According to ML-HSE06, a vanadium atom occupying an arsenic lattice site in Al13As15Ca3Te3Zn3 [No. 2] (remark: further charges may be stable) has a trap level E_t − E_v (0/-1) of 0.69 eV. According to ML-HSE06, a cobalt atom occupying a tin lattice site in Li4P2Se6Si3Sn6 [No. 1] (remark: further charges may be stable) has a trap level E_t − E_v (0/-1) of 0.46 eV. According to ML-r2SCAN with HSE06 band edges, a selenium-on-magnesium antisite in ordered MgTe0.125Se0.875 [No. 216] (remark: further charges may be stable) has a trap level E_t − E_v (0/-1) of 2.09 eV. According to ML-DD-RSH-CAM, a lithium-site vacancy in BaLi2MgO12V3Y [No. 2] (remark: further charges may be stable) has a trap level E_t − E_v (0/-1) of 2.18 eV.